Estimated by a model fitted to DFT

With surrogate DFT-HSE06, we obtain for the Li$_\text{i}$–Mo$_\text{Ga}$ pair in zinc-blende AsGa (remark: shallow levels aren't counted) a donor level (0/+) below E$_{c}$ of 0.57 eV. With ML-predicted DFT-HSE06, we obtain for the Be$_\text{i}$–In$_\text{Hf}$ pair in monoclinic ordered Hf$_{0.5}$Zr$_{0.5}$O$_{2}$ (Pc) (alloy in an ordered configuration) (remark: shallow levels aren't counted) a transition level (−/+) below E$_{c}$ of 0.99 eV. With ML-estimated DFT-HSE06, we obtain for C on La's site next to Te on O's site in hexagonal La2O3 (P-3m1) (remark: shallow levels aren't counted) a transition level (5+/7+) below E$_{c}$ of 4.6 eV. Calculations on W on Zn's site next to Zr on In's site in InGaZnO4 (P2/m) (an ordered alloy) with ML-DFT-HSE06 (remark: shallow levels aren't counted) yield a double donor level (+/2+) below E$_{c}$ of 0.04 eV. With ML-predicted DFT-HSE06, we obtain for the Cl$_\text{i}$–Nb$_\text{Mo}$ pair in 2H-MoS$_{2}$ (remark: shallow levels aren't counted) an acceptor level (−/0) below E$_{c}$ of 0.16 eV.